Rough figures, taken from calculations and perturbed at random

crystal; symmetry; system; method; remark; result
Si; -; pair made of an Au substitutional and a Fe interstitial defect (Au_{Si}–Fe_{i}); approximate HSE06 hybrid DFT; -; pair binding energy (positive means attraction) for Fermi level at the valence band maximum 0.78 eV
wurtzite AlN; P63mc; Sc on Al's site next to Y on Al's site; approximate HSE06 hybrid DFT; -; pair binding energy (positive means attraction) for neutral pair from neutral constituents -0.07 eV
SnO2; P42/mnm; Au_{i} migration, rutile, charge state +1; approximate r2SCAN meta-GGA; -; energy barrier for migration along [0 0 1] 0.35 eV
quartz-type GeO2; -; pair made of N at the O position and the O vacancy (N_{O}–V_{O}); approximate HSE06 hybrid DFT; "N_O–v_O(+2) has rearranged away from the named sites; a lower state of N_O–v_O(+2) may be missing; N_O–v_O(+1) has rearranged away from the named sites"; (2+/+) double donor level above the valence band 0.91 eV
SiC; P63mc; Li_{i} migration, 4H, charge state +1; approximate r2SCAN meta-GGA; -; migration barrier within the (0 0 1) plane 1.87 eV
zinc-blende GaAs; F-43m; As on Ga's site next to B on Ga's site; approximate HSE06 hybrid DFT; -; pair binding energy (positive means attraction) for (As_{Ga}–B_{Ga})× from As_{Ga}× + B_{Ga}× 0.23 eV
cuprite Cu2O; -; pair made of Cl at the O position and a H interstitial defect (Cl_{O}–H_{i}); approximate HSE06 hybrid DFT; the host may rearrange around Cl_O(-1); pair binding energy (positive means attraction) for (Cl_{O}–H_{i})′ from Cl_{O}′ + H_{i}× 0.85 eV
wurtzite GaN; P63mc; C on N's site next to Cd on Ga's site; approximate HSE06 hybrid DFT; -; pair binding energy (positive means attraction) for (C_{N}–Cd_{Ga})′′ from C_{N}′ + Cd_{Ga}′ -0.68 eV